Machine-learning estimates, not calculations

tetragonal GeO2, complex of a Sc_Ge substitution and a C interstitial / surrogate HSE06 (remark: shallow levels aren't counted) / transition level above valence band (+1/0) 2.51 eV